formula, symmetry, case, functional, remark, result
SrMg2As2(0001)/triclinic HfZrO4(101) [baddeleyite (-101)], -, -, ML-r2SCAN+rVV10, this method failed a lab check, work of separation 1.32 J/m²
In2TiO5 (111), "Cmcm, #63", from the bulk band edges, ML-r2SCAN, -, ionization potential 6.94 eV
H3SbO3, "Pna2_1, #33", -, ML-r2SCAN+rVV10, -, electron effective mass 1.23 m_e
InxGa1−xAs (x = 0.125)–Al0.0625Ga0.9375As0.625Sb0.375 heterointerface (substrate: In0.8125Al0.1875P(001)), -, -, ML-HSE06+SOC, this method failed a lab check, electron barrier from the first layer into the second 0.31 eV
TiSiO4, "F-43m, #216", V_O, ML-HSE06, further charges may be stable, transition level above valence band (+1/0) 2.46 eV
KSbO3–Ca0.5Pb0.5Hf0.5Ge0.5O3 heterointerface (substrate: K0.5Ag0.5Ta0.25Nb0.75O3(001)), -, -, an ML model of a dielectric-dependent hybrid+SOC, this method failed a lab check, electron barrier from the first layer into the second 3.95 eV
NaTmS2(10-11)/K2MgH4(001), -, -, ML-r2SCAN+rVV10, this method failed a lab check, work of separation 0.28 J/m²
Cu2SiS3, "Cmc2_1, #36", N_S, ML-r2SCAN with HSE06 band edges, further charges may be stable, transition level above valence band (0/-1) 0.26 eV